Estimated by a model fitted to DFT

Calculations on Ni(111) on LaPO4(001) (monazite structure) with estimated r2SCAN+rVV10 (remark: this method failed a lab check: a work of adhesion's change between two substrates) yield a work of separation of 0.94 J/m2.